Output of a DFT surrogate for known or invented materials (not first-principles results).

crystal & space group & case & method & γ_surf [J m-2] \\
\hline
Ru5Sn4 & P-4 & (100) surface & ML-r2SCAN meta-GGA & 1.39 \\
ordered Ga0.5Al1.5O3 (1 1 2) & Pna21 & - & ML-r2SCAN meta-GGA & 1.78 \\
Pd4InSb3 & Imm2 & (011) surface & ML-r2SCAN meta-GGA & 0.83 \\
Ca2Mg4TlCu8 (1 0 1) & P2/m & - & ML-r2SCAN meta-GGA & 0.96 \\
Hf3Pd3Al2 & P63/mcm & (10-13) surface & ML-r2SCAN meta-GGA & 1.91 \\
Fr18AlGa3PC9 (1 0 0) & Imm2 & - & ML-r²SCAN+rVV10 & 0.15 \\
Nb5Sn3O (10-11) & P63/mcm & - & ML-r²SCAN+rVV10 & 1.72 \\
Ga3SbSe3 (3 1 0) & Cm & - & ML-r²SCAN+rVV10 & 0.55 \\